A fitted model's guesses

amorphous Ta46Te45Hf9 oxide by ML-r2SCAN meta-GGA (remark: a learned potential made the glass) => εs 20
a-Hf21.3Te7.3Ti4.7O66.7 by ML-r2SCAN+rVV10 (remark: a learned potential made the glass) => formation energy relative to the pure elements -3.1 eV per atom
a-TiO1.45N0.36 on a Ge substrate by ML-r2SCAN with hybrid band edges (remark: a learned potential made the glass; this method failed a lab check) => ΔEc (Ti1O1.45N0.36 minus Ge) 0.8 eV
junction between In0.75Ga0.25As0.8125P0.1875 and InAs, strained to In0.8125Al0.1875P (001) by ML-HSE06 with spin–orbit coupling (remark: this method failed a lab check) => VBM of In0.75Ga0.25As0.8125P0.1875 relative to InAs -0.2 eV
CaRuF6 (P312) by ML-r2SCAN meta-GGA => electron band mass 28 m_e
HfRh3 on c-BN(110) by ML-r2SCAN with HSE06 band edges (remark: this method failed a lab check) => electron Schottky barrier 3.0 eV
KCdInCl6 (P312) by ML-HSE06 hybrid DFT => predicted energy gap 5.1 eV
Cs4Cu2F9 (P21/c) by ML-r2SCAN meta-GGA => electron band mass 29 m_e
Pd2Te3S (P63/mmc) by ML-HSE06 hybrid DFT => predicted energy gap 0.0 eV
MnSi2Ag2Se4O2 (Pna21) by ML-r2SCAN meta-GGA => formation energy per atom -1.1 eV per atom
ScAgP2Se6 in bilayer form by ML-r2SCAN+rVV10 (remark: this method failed a lab check) => work of adhesion (Wad) 0.25 J/m^2
FeIr3(112) (I4/mmm) by ML-RPBE => E_ads(H) from RPBE -0.4 eV
a-Ti19.7Zr13.7O66.7 by ML-r2SCAN+rVV10 (remark: a learned potential made the glass) => modulus of elasticity 131 GPa
NaBeB3O6 (Pna2_1) by ML-r2SCAN meta-GGA => average linear thermal expansion coefficient at room temperature 11 ×10⁻⁶ K⁻¹
Ti9Se2(010) contact on Ca3WO6(10-1) by ML-r2SCAN+rVV10 with HSE06 band edges (remark: this method failed a lab check) => electron Schottky barrier 0.4 eV
Mn3ZnPo4 (Pc) by ML-r2SCAN meta-GGA => elastic shear modulus 10 GPa
ordered InSe0.5S0.5(110) (Imm2) by ML-RPBE => ΔE_CO* (RPBE) -0.1 eV
MgZrNi4 (F-43m) by ML-r2SCAN meta-GGA => plasma frequency ωp 3.1 eV
KTaO3(110)/NaBr(100) junction by ML-r2SCAN+rVV10 with HSE06 band edges => VBM of KTaO3 relative to NaBr -0.7 eV
Ba4Ga6O12(O2) (R3m), (11-20) facet by ML-r2SCAN meta-GGA => valence band maximum below the vacuum level 4.9 eV
Sc4SiON2 (P63/mmc) by ML-r2SCAN meta-GGA => bulk modulus B0 163 GPa
amorphous Ni64Cu16B15Al5 by ML-r2SCAN meta-GGA (remark: a learned potential made the glass; the modulus is about 15% above a fully relaxed glass's) => modulus of elasticity 121 GPa
ThRuSi3 (I4mm) by ML-r2SCAN meta-GGA => resistivity ρ at 300 K 27 μΩ·cm
Rb2NaNpF6 (C2) by ML-r2SCAN meta-GGA => effective hole mass 48 m_e
a-InSbS (atomic ratio In:Sb:S = 7:20:73) by ML-r2SCAN with HSE06's shift (remark: a learned potential made the glass; this method failed a lab check) => predicted Eg (Tauc) 1.7 eV
Li3TaO4(001)/InGaO3(11-20) junction by ML-r2SCAN+rVV10 with HSE06 band edges => VBM of Li3TaO4 relative to InGaO3 -0.2 eV
La3PdGa3 (Cmcm) by ML-r2SCAN meta-GGA => predicted energy gap 0.0 eV
ScBe2(BO3)2(OH) (C2) by ML-HSE06 with spin-orbit coupling => predicted energy gap 6.5 eV
Na16PuU7Te24 (C2/m) by ML-r2SCAN+rVV10 => formation energy per atom -1.2 eV per atom
ZnIn2Te4(100)/InAs(110) junction by ML-r2SCAN+rVV10 with HSE06 band edges => VBM of ZnIn2Te4 relative to InAs -0.2 eV
a-Ti0.9Ta0.1O1.25N0.53 on an In2AsP substrate by ML-r2SCAN with hybrid band edges (remark: a learned potential made the glass; this method failed a lab check) => ΔEc (Ti0.9Ta0.1O1.25N0.53 minus In2AsP) 1.2 eV
a-NaSeS (atomic ratio Na:Se:S = 48:12:40) by ML-r2SCAN with HSE06's shift (remark: a learned potential made the glass; this method failed a lab check) => predicted Eg (Tauc) 2.4 eV